Estimates from a network trained on simulations for possibly hypothetical materials:

ML-r2SCAN with HSE06's shift run on a-B0.57Sn0.43Ox (remark: a learned potential made the glass; this method failed a lab check) finished: estimated Tauc bandgap Eg = 3.72 eV
ML-r2SCAN with HSE06's shift run on amorphous As56Sb10Al11Ge23 (remark: a learned potential made the glass; this method failed a lab check) finished: estimated Tauc bandgap Eg = 0.82 eV
ML-r2SCAN with HSE06's shift run on a-S0.51Ge0.34Se0.15 (remark: a learned potential made the glass; this method failed a lab check) finished: estimated Tauc bandgap Eg = 2.04 eV
ML-r2SCAN with HSE06's shift run on a-Ga0.52Si0.39Hf0.09Ox (remark: a learned potential made the glass; this method failed a lab check) finished: estimated Tauc bandgap Eg = 4.63 eV
ML-r2SCAN with HSE06's shift run on a-Se0.54Si0.25Bi0.21 (remark: a learned potential made the glass; this method failed a lab check) finished: estimated Tauc bandgap Eg = 1.55 eV
ML-r2SCAN with HSE06's shift run on a-Se0.7Ge0.27As0.03 (remark: a learned potential made the glass; this method failed a lab check) finished: estimated Tauc bandgap Eg = 1.70 eV
ML-r2SCAN with HSE06's shift run on a-B0.5Bi0.31Nb0.19Ox (remark: a learned potential made the glass; this method failed a lab check) finished: estimated Tauc bandgap Eg = 4.08 eV
ML-r2SCAN with HSE06's shift run on a-Si0.82Zn0.18Ox (remark: a learned potential made the glass; this method failed a lab check) finished: estimated Tauc bandgap Eg = 5.32 eV
ML-r2SCAN with HSE06's shift run on a-Te0.38S0.38P0.19As0.05 (remark: a learned potential made the glass; this method failed a lab check) finished: estimated Tauc bandgap Eg = 0.94 eV
ML-r2SCAN with HSE06's shift run on amorphous silicon aluminum calcium oxynitride (Si0.62Al0.27Ca0.11O0.914N0.56) (remark: a learned potential made the glass; this method failed a lab check) finished: estimated Tauc bandgap Eg = 5.33 eV
ML-r2SCAN with HSE06's shift run on a-Ta0.76P0.16Al0.08Ox (remark: a learned potential made the glass; this method failed a lab check) finished: estimated Tauc bandgap Eg = 4.77 eV
ML-r2SCAN with HSE06's shift run on amorphous La56Cu44 oxide (remark: a learned potential made the glass; this method failed a lab check) finished: estimated Tauc bandgap Eg = 3.87 eV
ML-r2SCAN with HSE06's shift run on amorphous Ca83Si17 oxynitride with 11% N (remark: a learned potential made the glass; this method failed a lab check) finished: estimated Tauc bandgap Eg = 3.91 eV
ML-r2SCAN with HSE06's shift run on a-Sb0.47Se0.38P0.15 (remark: a learned potential made the glass; this method failed a lab check) finished: estimated Tauc bandgap Eg = 0.65 eV
ML-r2SCAN with HSE06's shift run on amorphous Ge58Cu42 oxide (remark: a learned potential made the glass; this method failed a lab check) finished: estimated Tauc bandgap Eg = 3.83 eV
ML-r2SCAN with HSE06's shift run on amorphous silicon magnesium oxynitride (Si0.5Mg0.5O0.814N0.458) (remark: a learned potential made the glass; this method failed a lab check) finished: estimated Tauc bandgap Eg = 4.84 eV